Machine-learning estimates for real and hypothetical materials.

With ML-r2SCAN+rVV10 with HSE06 band edges, we obtain for Cu3Au(111) deposited on PbWO4(101) (scheelite type) a Schottky barrier Φ_n of 2.07 eV.
With ML-r2SCAN+rVV10 with HSE06 band edges, we obtain for Ni(001) deposited on MgAl2O4(001) (spinel type) a Schottky barrier Φ_n of 3.18 eV.
Calculations on W(110) on KCl(110) (rock salt structure) with ML-r2SCAN+rVV10 with HSE06 band edges yield a Schottky barrier Φ_n of 2.09 eV.
With ML-r2SCAN+rVV10 with HSE06 band edges, we obtain for Cu(111) deposited on SrHfO3(001) (orthorhombic perovskite type) a Schottky barrier Φ_n of 2.14 eV.
Calculations on Cu(001) deposited on SnO2(100) (rutile type) with ML-r2SCAN+rVV10 with HSE06 band edges yield a Schottky barrier Φ_n of -0.35 eV.
Calculations on Au(111) deposited on LaOBr(001) (matlockite type) with ML-r2SCAN+rVV10 with HSE06 band edges yield a Schottky barrier Φ_n of 2.13 eV.
Calculations on Mg(0001) on TiO2(101) (anatase structure) with ML-r2SCAN+rVV10 with HSE06 band edges yield a Schottky barrier Φ_n of 0.01 eV.
Calculations on Co(0001) deposited on TiO2(101) (anatase structure) with ML-r2SCAN+rVV10 with HSE06 band edges yield a Schottky barrier Φ_n of 0.18 eV.
With ML-r2SCAN+rVV10 with HSE06 band edges, we obtain for Al(111) deposited on NaF(110) (rock salt type) a Schottky barrier Φ_n of 1.86 eV.
With ML-r2SCAN+rVV10 with HSE06 band edges, we obtain for In(101) deposited on ThO2(110) (fluorite type) a Schottky barrier Φ_n of 2.46 eV.
Calculations on Cu(001) on Na2O(111) (antifluorite structure) with ML-r2SCAN+rVV10 with HSE06 band edges yield a Schottky barrier Φ_n of 2.47 eV.
Calculations on Na(110) deposited on Al2O3(11−20) (corundum structure) with ML-r2SCAN+rVV10 with HSE06 band edges yield a Schottky barrier Φ_n of 2.29 eV.
Calculations on Na(110) deposited on Y2Si2O7(111) (thortveitite type) with ML-r2SCAN+rVV10 with HSE06 band edges yield a Schottky barrier Φ_n of 1.28 eV.
With ML-r2SCAN+rVV10 with HSE06 band edges, we obtain for Fe(110) deposited on SiC(10−10) (4H structure) a Schottky barrier Φ_n of 1.52 eV.
Calculations on Al3Sc(111) on Sr2TiO4(001) (K2NiF4 structure) with ML-r2SCAN+rVV10 with HSE06 band edges yield a Schottky barrier Φ_n of -0.09 eV.
With ML-r2SCAN+rVV10 with HSE06 band edges, we obtain for In(101) on LiAlO2(100) (γ-LiAlO2 structure) a Schottky barrier Φ_n of 2.12 eV.
With ML-r2SCAN+rVV10 with HSE06 band edges, we obtain for Os(0001) on LiF(001) (rock salt structure) a Schottky barrier Φ_n of 6.63 eV.
With ML-r2SCAN+rVV10 with HSE06 band edges, we obtain for Co(0001) deposited on LaScO3(010) (orthorhombic perovskite type) a Schottky barrier Φ_n of 3.00 eV.
Calculations on Li(110) deposited on CaTiO3(001) (orthorhombic perovskite type) with ML-r2SCAN+rVV10 with HSE06 band edges yield a Schottky barrier Φ_n of -0.08 eV.
Calculations on Ir(001) deposited on SiC(11−20) (4H structure) with ML-r2SCAN+rVV10 with HSE06 band edges yield a Schottky barrier Φ_n of 1.78 eV.
Calculations on Ag(111) deposited on YTaO4(010) (M′-fergusonite type) with ML-r2SCAN+rVV10 with HSE06 band edges yield a Schottky barrier Φ_n of 1.19 eV.
Calculations on Ni(111) deposited on ZnGa2O4(001) (spinel type) with ML-r2SCAN+rVV10 with HSE06 band edges yield a Schottky barrier Φ_n of 1.24 eV.
Calculations on Rh(111) deposited on In2O3(11−20) (corundum structure) with ML-r2SCAN+rVV10 with HSE06 band edges yield a Schottky barrier Φ_n of -0.15 eV.
With ML-r2SCAN+rVV10 with HSE06 band edges, we obtain for Pd(001) deposited on TiO2(001) (anatase structure) a Schottky barrier Φ_n of 0.64 eV.
Calculations on Cd(0001) deposited on NaF(001) (rock salt type) with ML-r2SCAN+rVV10 with HSE06 band edges yield a Schottky barrier Φ_n of 3.68 eV.
With ML-r2SCAN+rVV10 with HSE06 band edges, we obtain for CuAu(101) deposited on Sr-terminated SrZrO3(101) (orthorhombic perovskite type) a Schottky barrier Φ_n of 2.33 eV.
Calculations on W(110) deposited on La2O3(0001) (A-type sesquioxide type) with ML-r2SCAN+rVV10 with HSE06 band edges yield a Schottky barrier Φ_n of 1.45 eV.
Calculations on Ni(111) deposited on KBr(001) (rock salt type) with ML-r2SCAN+rVV10 with HSE06 band edges yield a Schottky barrier Φ_n of 2.15 eV.
Calculations on Na(110) on ZnF2(100) (rutile structure) with ML-r2SCAN+rVV10 with HSE06 band edges yield a Schottky barrier Φ_n of 0.28 eV.
With ML-r2SCAN+rVV10 with HSE06 band edges, we obtain for RuAl(110) on MgF2(110) (rutile structure) a Schottky barrier Φ_n of 2.86 eV.
With ML-r2SCAN+rVV10 with HSE06 band edges, we obtain for Ni(111) deposited on Li2O(110) (antifluorite type) a Schottky barrier Φ_n of 3.62 eV.
Calculations on CuPd(110) deposited on Li3PO4(010) (lithiophosphate type) with ML-r2SCAN+rVV10 with HSE06 band edges yield a Schottky barrier Φ_n of 4.63 eV.